# Output of a DFT surrogate

## C8H12FeK2N12 (R-3)
ML-r2SCAN, quasi-harmonic to first order results
mean linear thermal expansion coefficient at 300 K from r2SCAN: 25.7 ppm/K